# Machine-learning estimates

crystal; symmetry; case; theory; remark; result
barium magnesium manganese selenide (BaMg2MnSe4); Cmcm; Li_Mg; ML-HSE06; further charges may be stable; (−1/0) charge transition level above the VBM 0.17 eV
ordered Rb0.5Li1.5O (010); Ibam; from the bulk band edges; ML-HSE06; -; E_vac − E_VBM 2.96 eV
scandium tantalum zinc oxide (Sc2Ta2Zn4O13); Cc; -; ML-r2SCAN; -; bulk modulus 161 GPa
Nb2GaSn2Ir intermetallic; F-43m; -; ML-r²SCAN, quasi-harmonic to first order; -; mean linear thermal expansion coefficient at 300 K from r2SCAN 6.9 10⁻⁶/K
NiAl(110) on GeO2(101) (rutile structure); -; -; ML-r²SCAN+rVV10 with HSE06 band edges; -; n-type barrier height 0.47 eV
rubidium potassium aluminum hydride (Rb2KAlH6); Fm-3m; -; ML-r2SCAN; -; hole effective mass mh* 1.33 m₀
aluminum zirconium nitride (Al2Zr5N3); R-3m; V_N^{×}, N-rich; ML-r2SCAN; -; defect formation energy 3.98 eV
Ti3Al; Pm-3n; (211) surface; ML-PBEsol; -; surface energy γ 2.13 J m⁻²
gadolinium ruthenium oxide (Gd3RuO6); Ia-3; -; ML-r2SCAN; -; enthalpy of formation -2.99 eV per atom
amorphous Si57B37Fe6 oxynitride with 50% N; -; -; ML-r²SCAN+rVV10; a learned potential made the glass; density ρ 2.54 g cm⁻³
Y3AsSe2; C2/m; -; ML-HSE06; -; estimated energy gap 0.00 eV
Al2Te2S; Imm2; -; ML-r2SCAN; -; r2SCAN-BTE orientationally averaged lattice thermal conductivity at 300 K in the isotopically pure limit 7.4 W/(m K)